Throughout this document, values are a machine-learned model's estimates of what the named functional would produce, not calculations or measurements. Some random noise has been added.

When Pt-terminated PtCoO2(0001) covered first with 6.3 O atoms per square nanometre and then with cobalt(0001) (remark: not checked against measurements) is treated with ML-estimated r²SCAN, the work of adhesion (energy per area to part the interface into relaxed surfaces, leaving the impurity where the energy is lower) is 3.0 J m⁻².
For reference, the ML-estimated r²SCAN work of separation after relaxation for an interface holding B at a coverage of 1/3 ML between titanium nitride (001) and B-terminated ditantalum boride (001) (remark: not checked against measurements) is 1.9 J m⁻².
In the case of an overlayer of molybdenum(110) on Mo-terminated dimolybdenum boride (001) with an amount of O equivalent to 0.56 ML at the buried interface (remark: not checked against measurements), the relaxed film-substrate work of separation from ML-estimated r²SCAN is about 3.0 J m⁻².
Result for the tungsten(110)/V-terminated trivanadium silicide (001) interface after the addition of an amount of S equivalent to 1/4 ML (remark: this method has passed no lab check, and failed one on pairs that react), ML-estimated r2SCAN+rVV10 level, work of separation (relaxed separated slabs minus the joined interface, per unit area, with the impurity on its preferred side): about 2.92 J m⁻².
With exchange and correlation described by ML-estimated r²SCAN, the work of separation (relaxed separated slabs minus the joined interface, per unit area, with the impurity on its preferred side) for the interface between iridium(111) and Pt-terminated PtCoO2(0001) containing B at 1/4 monolayer coverage (remark: not checked against measurements) is 4.8 J m⁻².
Estimated work of separation for the rhodium(001)/polar orthorhombic hafnia-structured hafnium oxide (100) junction incorporating Mg impurities at 6.9e14 cm⁻² (remark: this method failed a lab check: a work of adhesion's change between two substrates) (ML-estimated r2SCAN+rVV10): 1.9 J m⁻².
Within the ML-estimated r²SCAN approximation, the relaxed work of separation (cost per unit area of detaching the film, with the impurity on the more favourable face) for a film of ruthenium aluminide (110) on yttrium diboride (10-11) with Cl at 11.6 atoms per nm² at the interface (remark: not checked against measurements) takes the value 0.27 J m⁻².
According to ML-estimated r²SCAN, the interfacial work of separation (both surfaces relaxed, impurity retained by the one that binds it more strongly) for the tin(100)/4H-structured silicon carbide (11-20) junction incorporating 7.5 atoms/nm² of Cl (remark: not checked against measurements) equals 0.7 J m⁻².
Modelling the cadmium(0001)/Al-terminated Ti2AlN(0001) interface after the addition of 3.7 C atoms per square nanometre (remark: this method has passed no lab check, and failed one on pairs that react) with ML-estimated r2SCAN+rVV10, one finds that the relaxed work of separation (cost per unit area of detaching the film, with the impurity on the more favourable face) is 1.01 J m⁻².
With exchange and correlation described by ML-estimated r²SCAN, the relaxed separation work (lower of the values for leaving the impurity on the film or on the substrate) for the tin(100)/tetragonal zirconia-structured zirconia(001) interface with 4.2 B atoms per square nanometre (remark: not checked against measurements) is about 0.29 J m⁻².
Question: For the tin(100)/4H-structured silicon carbide (11-20) junction incorporating F impurities at 8.4e14 cm⁻² (remark: this method failed its lab check), what is the impurity-modified work of separation in ML-estimated r2SCAN+rVV10? Answer: 1.63 J m⁻².
The ML-estimated r²SCAN result for the work of separation after relaxation of the iridium(001)/yttrium oxide (110) boundary decorated with 8.8e14 atoms/cm² of H (remark: not checked against measurements) is about 1.2 J m⁻².
For reference, the ML-estimated r²SCAN relaxed adhesion energy (work per area to split the interface, minimized over which surface keeps the impurity) for an interface holding 9.0e14 B atoms per square centimetre between lanthanum(111) and titanium nitride (001) (remark: not checked against measurements) is 1.5 J m⁻².
